Within ML-r2SCANh, K2CdTiS4 (space group I-42m, no. 121) is found to have a static dielectric constant of 8.7.

C6H6CaF2N2Al (space group Pc, no. 7) was studied in ML-r2SCAN and r2SCAN+rVV10, where its static dielectric constant equals 4.43.

FeNbO4 (iron(III) niobate) (space group Pna2_1, no. 33) was studied in ML-r2SCAN+U, with HSE06's ε∞, where its static dielectric constant equals 45.8.

Within ML-r2SCAN and r2SCAN+rVV10, ordered Sr0.5Ca0.5Nd2O4 (space group Fd-3m, no. 227) is found to have a static dielectric constant of 14.3.

In2UN4 (space group Fd-3m, no. 227) was studied in ML-r2SCAN, where its static dielectric constant equals 26.0.

ordered Hg1.5Cd0.5GaSTe3 (space group P-1, no. 2) was studied in ML-HSEsol, where its static dielectric constant equals 15.5.

C6H4Cl2Th2NiO (space group P2/c) was studied in ML-r2SCAN+rVV10 and HSE06, where its static dielectric constant equals 9.2.

Na2Ca2SiTe (space group R-3m) was studied in ML-r2SCAN+rVV10 and PBEsol+U, where its static dielectric constant equals 16.6.

Sc2Al2CdIr2O10 (space group Cc, no. 9) was studied in ML-r2SCAN, where its static dielectric constant equals 15.2.

Within ML-r2SCAN and r2SCAN+rVV10, SnTe2S6 (space group C2/m) is found to have a static dielectric constant of 56.1.

Within ML-r2SCANh, HfTi2Zn3N6 (space group R-3c, no. 167) is found to have a static dielectric constant of 122.

Within ML-r2SCAN, Li2Ta3Nb3O16 (space group P-1) is found to have a static dielectric constant of 36.9.

Mg3CdS4 (space group P-43m) was studied in ML-r2SCAN0, where its static dielectric constant equals 6.6.

Within ML-r2SCAN and r2SCAN+rVV10, Tl4GeI6 (space group P2_1/m, no. 11) is found to have a static dielectric constant of 25.2.

Within ML-r2SCAN, NaAgCdSe2 (space group P3m1, no. 156) is found to have a static dielectric constant of 15.1.

Within ML-r2SCAN, NaMgCN5 (space group Aem2, no. 39) is found to have a static dielectric constant of 5.99.